{"formula": "hexagonal molybdenum disulfide (0001)/cubic dysprosium oxide (110) interface", "xc": "ML-r²SCAN+rVV10 with HSE06 band edges", "remark": "4f levels left out", "ΔEv (film relative to the substrate) [eV]": 0.6}
{"formula": "Rh6TiZn5", "sg": "Cmmm, no. 65", "xc": "ML-r²SCAN", "plasma frequency ωp [eV]": 4.8}
{"formula": "Rb2Ga2B2P4O16(OH)2", "sg": "P1", "xc": "ML-r²SCAN", "electronic part of the relative permittivity at the r²SCAN level": 2.5}
{"formula": "tetraberyllium boride deposited on 3C-SiC(001)", "xc": "ML-r²SCAN with HSE06 band edges", "remark": "this method failed a lab check", "n-type barrier height [eV]": 0.2}
{"formula": "CaF6Ge", "sg": "R-3, no. 148", "case": "point defect V_{F}", "xc": "ML-HSE06", "remark": "further charges may be stable", "(1+/0) thermodynamic transition level above the valence band edge [eV]": 5.9}
{"formula": "OsPt15SbSe17Te", "sg": "P21/c, no. 14", "case": "at 300 K", "xc": "ML-r²SCAN+rVV10", "isotopically pure lattice thermal conductivity [W/m·K]": 10}
{"formula": "Ba0.5Ca0.5Hf0.25Ti0.75O3/CaxPb1−xHfO3 (x = 0.5) heterostructure on a (001) LaScO3 substrate", "xc": "an ML model of a dielectric-dependent hybrid + spin-orbit coupling", "remark": "this method failed a lab check", "ΔEc (second layer relative to the first layer) [eV]": 1.8}
{"formula": "AlCu3O6SnZn(100) slab", "sg": "C2, no. 5", "case": "from the bulk band edges", "xc": "ML-r²SCAN", "ionisation energy [eV]": 4.9}
{"formula": "DyRuSb", "sg": "P-62m, no. 189", "xc": "ML-r²SCAN", "heat of formation [eV/atom]": -0.8}
{"formula": "face-centered cubic Zn", "case": "isolated Si solute atom", "xc": "ML-r²SCAN", "solution energy E_sol (elemental solute reference) [eV]": 0.9}
{"formula": "As4O7Se(010) slab", "sg": "P21/c, no. 14", "xc": "ML-r²SCAN+rVV10", "specific surface energy [J/m^2]": 0.2}
{"formula": "F7PrPt", "sg": "P21/c, no. 14", "xc": "ML-r²SCAN", "heat of formation [eV/atom]": -2.8}
{"formula": "AuFe3Sc2", "sg": "R-3m, no. 166", "xc": "ML-HSE06", "predicted band-gap energy [eV]": 0.0}
{"formula": "O8Ta2Ti(102) slab", "sg": "F222, no. 22", "xc": "ML-r²SCAN", "ionisation energy [eV]": 7.3}
{"formula": "CdF6Na2Ni", "sg": "P21/c, no. 14", "xc": "ML-r²SCAN+U+rVV10 and HSE06", "ε(0)": 7}
{"formula": "MnPd6Sb", "sg": "P-3", "xc": "ML-r²SCAN", "predicted band-gap energy [eV]": 0.0}
{"formula": "amorphous SiO2/HfO2 with an oxide layer of 75% Ca and 25% Sn", "xc": "ML-r²SCAN", "remark": "a learned potential made the glass; this method failed a lab check; the HfO2 is largely crystalline", "threshold voltage shift [V]": -0.69}
{"formula": "Co5Pt(001) slab", "sg": "Cm, no. 8", "xc": "ML-PBEsol", "specific surface energy [J/m^2]": 2.4}
{"formula": "NdZn3Pb", "sg": "I4mm", "xc": "ML-r²SCAN", "plasma frequency ωp [eV]": 4.3}
{"formula": "silver antimonate/lead titanate heterostructure on a (001) YInO3 substrate", "xc": "an ML model of a dielectric-dependent hybrid + spin-orbit coupling", "remark": "this method failed a lab check", "ΔEv (first layer relative to the second layer) [eV]": -0.5}
{"formula": "amorphous SrO-Al2O3-SiO2-Y2O3 (23.7 mol% SiO2, 13.6 mol% Al2O3 and 4.7 mol% Y2O3, balance SrO)", "xc": "ML-HSE06", "remark": "a learned potential made the glass", "predicted band gap including tail states [eV]": 4.9}
{"formula": "Ag3B7ClO13", "sg": "F-43c, no. 219", "xc": "ML-r²SCAN", "ε_inf": 4.5}
{"formula": "P4/nmm ThOSe(001) on Fm-3m BaO(100)", "xc": "ML-r²SCAN+rVV10 with HSE06 band edges", "ΔEv (film relative to the substrate) [eV]": -0.8}
{"formula": "MgCu2Sb2", "sg": "P-4m2", "xc": "ML-r²SCAN+rVV10", "shear modulus G [GPa]": 20}